Machine-learning estimates, not calculations

ZrPtGe(100)/MoB2(10-14) was studied in ML-predicted r²SCAN+rVV10, where its ideal work of separation equals 3.41 J m-2.

PaAs(100)/BaS3(100) was studied in ML-predicted r²SCAN+rVV10 (remark: this method failed a lab check: work of separation), where its ideal work of separation equals 1.9 J m-2.

Within ML-predicted r²SCAN+rVV10, Ti4O5(100)/Mo3B2(110) is found to have an ideal work of separation of 4.04 J m-2.

P63/mmc Co(0001) on P6422 TaSi2(0001) was studied in ML-predicted r²SCAN+rVV10, where its ideal work of separation equals 4.52 J m-2.

Within ML-predicted r²SCAN+rVV10, Mo2N(100)/monoclinic HfO2(10-1) (remark: this method failed a lab check: work of separation) is found to have an ideal work of separation of 1.52 J m-2.

Within ML-predicted r²SCAN+rVV10, VRh3(110)/Sc2Se3(001) (remark: this method failed a lab check: work of separation) is found to have an ideal work of separation of 2.17 J m-2.

Within ML-predicted r²SCAN+rVV10, YCo5(0001)/Ti(0001) is found to have an ideal work of separation of 5.32 J m-2.

Within ML-predicted r²SCAN+rVV10, LaCuO3(11-20)/ZrPtGe(101) is found to have an ideal work of separation of 3.86 J m-2.

Within ML-predicted r²SCAN+rVV10, Nb5Si3(100)/hexagonal Co(10-10) is found to have an ideal work of separation of 3.92 J m-2.

PbSe(110)/CdZnTe2(100) [zincblende (110)] was studied in ML-predicted r²SCAN+rVV10, where its ideal work of separation equals 0.74 J m-2.

Within ML-predicted r²SCAN+rVV10, SrNb4O6(001)/AgCd2GaS4(100) (remark: this method failed a lab check: work of separation) is found to have an ideal work of separation of 1.07 J m-2.

Fd-3m LuIr2(111) on C2/c ZnSiO3(100) was studied in ML-predicted r²SCAN+rVV10 (remark: this method failed a lab check: work of separation), where its ideal work of separation equals 3.44 J m-2.

Within ML-predicted r²SCAN+rVV10, CdGeAs2(110)/BiInO3(100) is found to have an ideal work of separation of 1.16 J m-2.

tetragonal HfO2(101)/LaVO4(010) was studied in ML-predicted r²SCAN+rVV10, where its ideal work of separation equals 1.13 J m-2.

TiSi2(001) [Cmcm]/Ba2NF(0001) was studied in ML-predicted r²SCAN+rVV10 (remark: this method failed a lab check: work of separation), where its ideal work of separation equals 1.08 J m-2.

Fm-3m Ni(100) on R-3m RbHoO2(0001) was studied in ML-predicted r²SCAN+rVV10 (remark: this method failed a lab check: work of separation), where its ideal work of separation equals 0.46 J m-2.

Within ML-predicted r²SCAN+rVV10, the Na(110)/MoB2(10−14) interface (remark: this method has passed no lab check, and failed one on pairs that react) is found to have an ideal work of separation of 1.59 J m-2.

TbZn(100)/PdGe(011) was studied in ML-predicted r²SCAN+rVV10, where its ideal work of separation equals 2.91 J m-2.

Pm-3m Ti3InN(111) on Pm-3m SrMg(111) was studied in ML-predicted r²SCAN+rVV10, where its ideal work of separation equals 2.02 J m-2.

Within ML-predicted r²SCAN+rVV10, BaSnF6(01-12)/trigonal GeO2(01-11) is found to have an ideal work of separation of 1.35 J m-2.

Within ML-predicted r²SCAN+rVV10, Au(110)/PbSe(110) (remark: this method failed a lab check: work of separation) is found to have an ideal work of separation of 1.18 J m-2.

Within ML-predicted r²SCAN+rVV10, CuSe2(010)/InF3(10-14) (remark: this method failed a lab check: work of separation) is found to have an ideal work of separation of 0.63 J m-2.

Within ML-predicted r²SCAN+rVV10, TiSi2(111) [Fddd]/TiAl(001) is found to have an ideal work of separation of 4.15 J m-2.

ThN(100)/Ba2OTe(001) was studied in ML-predicted r²SCAN+rVV10 (remark: this method failed a lab check: work of separation), where its ideal work of separation equals 0.71 J m-2.